Properties predicted by machine learning for real and hypothetical materials (not first-principles results).

yttrium silver nickel oxide (Y2AgNiO5) (Immm) by ML-r2SCAN+U => crystal density 6.19 g/cc
Ca2OSi2Yb2 (I4/mmm) by ML-r2SCAN meta-GGA => crystal density 5.47 g/cc